Estimated by a model fitted to DFT

formula & functional & remark & result \\
\hline
cubic HfMo2(110) grown on tetragonal Si3Ge(112) [diamond structure (110)] & ML-r2SCAN+rVV10 & this method failed a lab check: work of separation & work per unit area to separate the interface into two free surfaces 4.42 J m⁻² \\
cubic Sc3InN(110) grown on trigonal Mg3Nb6O11(11-20) & ML-r2SCAN+rVV10 & this method failed a lab check: work of separation & work per unit area to separate the interface into two free surfaces 2.78 J m⁻² \\
orthorhombic Ti6Ge5(010) grown on cubic ZrW2(110) & ML-r2SCAN+rVV10 & - & work per unit area to separate the interface into two free surfaces 4.87 J m⁻² \\
trigonal Ni2In3(0001) grown on tetragonal Ni3P(110) & ML-r2SCAN+rVV10 & - & work per unit area to separate the interface into two free surfaces 2.1 J m⁻² \\
cubic CoGa(110) grown on orthorhombic MgB7(010) & ML-r2SCAN+rVV10 & this method failed a lab check: work of separation & work per unit area to separate the interface into two free surfaces 2.23 J m⁻² \\
Y(0001) on Ni2Si(101) (Co2Si structure) & ML-r2SCAN+rVV10 & this method has passed no lab check, and failed one on pairs that react & reversible work per unit area to separate the interface into two free surfaces 3.63 J m⁻² \\
cubic YP(100) grown on monoclinic HgCdO2(010) & ML-r2SCAN+rVV10 & this method failed a lab check: work of separation & work per unit area to separate the interface into two free surfaces 1.32 J m⁻² \\
hexagonal NbSi2(10-11) grown on cubic KI(100) & ML-r2SCAN+rVV10 & this method failed a lab check: work of separation & work per unit area to separate the interface into two free surfaces 0.35 J m⁻² \\